ML estimates for materials that may not exist (not first-principles results)

ML-DFT (r2SCAN) run on IrNi2Zn (space group R3) finished: lowest plasmon energy ħω_pl = 18 eV